Estimated by a model fitted to DFT

| formula | space group | system | theory | result |
|---|---|---|---|---|
| diamond-cubic Ge | Fd-3m | N_Ge-Li_i pair | ML-estimated HSE06 | binding energy of the 0 complex 0.98 eV |
| rutile GeO2 | P42/mnm | one Cl atom in place of a host O atom and substitutional Li on the Ge site on neighbouring sites | ML-HSE06 | pair binding energy (Cl_O(+1) + Li_Ge(-3) → Cl_O–Li_Ge(-2)) 2.15 eV |
| zinc-blende GaAs | - | one Be atom in place of a host Ga atom in the first coordination shell of As on the Ga sublattice | ML-HSE06 | neutral-state association energy 1.16 eV |
| Si2N2O | Cmc21 | N on the O sublattice next to Mo on the Si sublattice | estimated HSE06 | complex binding energy, Mo_Si(-1) + N_O(-1) → Mo_Si–N_O(-2) -0.64 eV |
| 4H-SiC | - | first-neighbour pair formed by one Te atom in place of a host C atom and one B atom in place of a host Si atom | ML-estimated HSE06 | binding energy (positive if they attract) (B_Si(-1) + Te_C(0) → B_Si–Te_C(-1)) 1.49 eV |
| β-Si3N4 | P63/m | Te on the N sublattice in the first coordination shell of a single Ag atom replacing Si | ML-estimated HSE06 | binding energy (positive if they attract) (between neutral defects) 6.74 eV |
| β-Ga2O3 | - | Cd_Ga-Li_Ga complex | ML-HSE06 | binding energy (Fermi level at mid-gap) -0.58 eV |
| silicon | - | H at an interstitial site adjacent to the Cl_i defect | estimated HSE06 | binding energy (positive if they attract) (Fermi level at the valence band's top) 0.13 eV |
| wurtzite GaN | P63mc | Ge_Ga-Y_Ga complex | ML-HSE06 | energy lowering upon pairing, Ge_Ga(+1) + Y_Ga(0) → Ge_Ga–Y_Ga(+1) 0.06 eV |
| theta-Al2O3 | - | Cd-on-Al substitution with Ti substituting for Al as its nearest neighbour | estimated HSE06 | binding energy (Fermi level at the conduction band's bottom) -0.37 eV |
| zinc-blende GaP | - | Cl on the P sublattice as a nearest neighbour of Al on the Ga sublattice | estimated HSE06 | binding energy of the neutral pair 0.33 eV |
| m-ZrO2 | - | complex of the O vacancy and a vacant O site | surrogate HSE06 | binding energy (positive if they attract) (Fermi level at mid-gap) -0.45 eV |
| crystalline InGaZnO4, with Ga and Zn ordered in rows | - | H_i defect as a nearest neighbour of Lu at a site normally held by Zn | estimated HSE06 | binding energy evaluated at the valence band's top -0.18 eV |
| HfZrO4 | Pc | Mn_Hf-O_i pair, an ordered alloy | ML-HSE06 | charge-conserving binding energy for Mn_Hf(+1) + O_i(+2) → Mn_Hf–O_i(+3) 0.23 eV |
| CuAu-I ordered InGaAs2 | - | Zr_In-V_As pair, an ordered alloy | surrogate HSE06 | binding energy when E_F lies at the valence band's top -0.33 eV |
| bixbyite In2O3 | - | Zr atom occupying an In site paired with a Na interstitial | ML-predicted HSE06 | neutral-state association energy -0.33 eV |
| wurtzite AlN | - | Sn_Al substitution next to a Mn atom at an interstitial site | ML-estimated HSE06 | binding energy (positive if they attract) (Sn_Al(0) + Mn_i(0) → Sn_Al–Mn_i(0)) 0.87 eV |
| α-quartz SiO2 | P3221 | interstitial Li paired with a Na atom at an interstitial site | ML-predicted HSE06 | binding energy of the pair in charge state +2 -1.1 eV |
| monoclinic HfO2 | - | Te occupying one O site with one Si atom in place of a host Hf atom as its nearest neighbour | ML-HSE06 | binding energy for all-neutral constituents 2.26 eV |
| wurtzite BeO | P63mc | complex of the F interstitial and Br on the O sublattice at nearest-neighbour separation | surrogate HSE06 | binding energy with the Fermi level at the valence band's top 0.13 eV |
| CaF2 | Fm-3m | nearest-neighbor pair of interstitial potassium and gallium substituting for calcium | ML-estimated HSE06 | binding energy for Ga_Ca(-1) + K_i(-1) → Ga_Ca–K_i(-2) 2.03 eV |
| zircon, ZrSiO4 | - | C_O-Sb_Zr pair | ML-HSE06 | complex binding energy, C_O(+4) + Sb_Zr(+1) → C_O–Sb_Zr(+5) -0.73 eV |
| C | Fd-3m | 1NN complex of one Cl atom in place of a host C atom with substitutional Ga on the C site | estimated HSE06 | Fermi-level-dependent binding energy at the valence band's top 3.35 eV |
| bixbyite Sc2O3 | - | In substituting for Sc as a nearest neighbour of substitutional C on the Sc site | surrogate HSE06 | charge-conserving binding energy for C_Sc(-3) + In_Sc(-2) → C_Sc–In_Sc(-5) 0.46 eV |
| SiGe, ordered as zinc blende (the real alloy is random) | - | tin at a germanium site next to an extra, interstitial copper atom | estimated HSE06 | binding energy (Fermi level at mid-gap) 0.11 eV |
| α-SnO | P4/nmm | substitutional In on the Sn site and one Zr atom in place of a host Sn atom side by side | estimated HSE06 | binding energy for all-neutral constituents 0.02 eV |
| bulk 2H-MoS2 | - | Al occupying one Mo site in the first coordination shell of Ba on the Mo sublattice | ML-HSE06 | energy gain upon Al_Mo(-1) + Ba_Mo(0) + h⁺ → Al_Mo–Ba_Mo(0) 1.58 eV |
| cubic BAs | F-43m | Ga on B's site next to interstitial Li | ML-HSE06 | binding energy (attraction positive) for Ga_B(0) + Li_i(+1) → Ga_B–Li_i(+1) 0.19 eV |
| rhombohedral LaAlO3 | - | Li on La's site next to Ti on La's site | surrogate HSE06 | binding energy for all-neutral constituents 3.12 eV |
| zinc-blende AlAs | F-43m | Ti on the Al sublattice and the Al_As substitutional defect on neighbouring sites | ML-HSE06 | stabilization energy of the pair in Al_As(0) + Ti_Al(+1) → Al_As–Ti_Al(+1) 0.61 eV |
| hexagonal BN | - | complex of Sr on the B sublattice and a single S atom replacing N at nearest-neighbour separation | surrogate HSE06 | pair binding energy for a Fermi level at the conduction band's bottom 2.26 eV |
| tetragonal SrTiO3 | - | complex of an In_Sr substitution and a H interstitial | estimated HSE06 | pair binding energy (In_Sr(+1) + H_i(+1) → In_Sr–H_i(+2)) 0.11 eV |